# Values estimated by a neural network for real and hypothetical materials (not calculations)

| Formula | Space group | Theory | Remark | ω_max(Γ) [cm⁻¹] |
|---|---|---|---|---|
| trigonal AlGeO3 | No. 162 | ML-r²SCAN+rVV10 | without LO-TO splitting | 824 |
| cubic Ni2Ta4N | No. 227 | ML-r2SCAN meta-GGA | without LO-TO splitting | 599 |
| Y2Pu3BiBr18 | P1 | ML-HSEsol | without LO-TO splitting | 221 |
| orthorhombic ZnBeMgO3 | No. 36 | ML-HSE06 hybrid DFT | without LO-TO splitting | 774 |
| monoclinic Be4Cu2O5 | No. 5 | ML-PBEsol+U | without LO-TO splitting | 919 |
| hexagonal Ir3WY2 | No. 194 | ML-r2SCAN meta-GGA | without LO-TO splitting | 237 |
| RaNiO3 | P63/mmc | ML-r²SCAN+U | without LO-TO splitting | 633 |
| cubic Hg6SiO8 | No. 225 | ML-r²SCANh | without LO-TO splitting | 696 |
| trigonal Ga2AlGd3O9 | No. 147 | ML-DFT (PBEsol) | without LO-TO splitting | 730 |
| trigonal AlInCu2O4 | No. 164 | ML-r2SCAN meta-GGA | without LO-TO splitting | 788 |
| C10H12F8 | P21/c | ML-r²SCAN+rVV10 | without LO-TO splitting | 2940 |
| Li4P6TeN12 | I-43m | ML-r2SCAN meta-GGA | without LO-TO splitting | 1212 |
| Bi4Si3O12 | I-43d | ML-r2SCAN meta-GGA | without LO-TO splitting | 979 |
| monoclinic Au2Ni2F11 | No. 10 | ML-r²SCAN+rVV10 | without LO-TO splitting | 630 |
| monoclinic Al2Si2Se7 | No. 5 | ML-HSE06+D3 | without LO-TO splitting | 499 |
| monoclinic Ag10Ca5Ge5Te8Se12 | No. 4 | ML-r2SCAN meta-GGA | without LO-TO splitting | 283 |